Properties predicted by machine learning for known or invented materials

We ran ML-r2SCAN on Cu6HfTaTe7I (R3m) and found that its effective e33 along the optimum direction is 0.12 C/m².
We ran ML-r2SCAN+rVV10 and r2SCAN on tungsten dibromide dioxide (WO2Br2) (Cc) and found that its effective e33 along the optimum direction is 2.72 C/m².
When BaZnB2O5 (C2) is calculated with ML-r2SCAN, the effective e33 along the optimum direction is 0.29 C/m².
When CuMoO4 (I41md) is calculated with ML-r2SCAN+U and HSE06, the effective e33 along the optimum direction is 1.16 C/m².
We ran ML-r2SCAN on Cl2 Fe1 O4 Rb1 S1 (P2_12_12_1) and found that its effective e33 along the optimum direction is 0.05 C/m².
When Ba4 F14 Sr3 (P-62m) is calculated with ML-r2SCAN, the effective e33 along the optimum direction is 0.32 C/m².
We ran ML-r2SCAN+rVV10 and r2SCAN on magnesium hexafluoroantimonate (MgSb2F12) (C2) and found that its effective e33 along the optimum direction is 0.09 C/m².
When LaBTe3 (Pna21) is calculated with ML-r2SCAN, the effective e33 along the optimum direction is 0.27 C/m².
We ran ML-r2SCAN+rVV10 and r2SCAN on Cd3 Cs2 S2 Te2 (I-4) and found that its effective e33 along the optimum direction is 0.16 C/m².
When Nb3 O25 Pb1 V6 Y1 (R3) is calculated with ML-r2SCAN, the effective e33 along the optimum direction is 0.63 C/m².
When As2 P9 (P23) is calculated with ML-r2SCAN, the effective e33 along the optimum direction is 0.11 C/m².
When Ni2InNbO6 (R3) is calculated with ML-r2SCAN, the effective e33 along the optimum direction is 1.83 C/m².
We ran ML-r2SCAN on Ga1 In1 K2 S4 (I-4) and found that its effective e33 along the optimum direction is 0.47 C/m².
We ran ML-r2SCAN on Nb2 P1 S10 (P2_12_12) and found that its effective e33 along the optimum direction is 0.01 C/m².
When As1 Cd1 P1 Sr2 (Cmc2_1) is calculated with ML-r2SCAN+rVV10 and r2SCAN, the effective e33 along the optimum direction is 0.53 C/m².
When Ge4 H8 Mg3 O18 Zn3 (P31m) is calculated with ML-r2SCAN+rVV10 and r2SCAN, the effective e33 along the optimum direction is 0.43 C/m².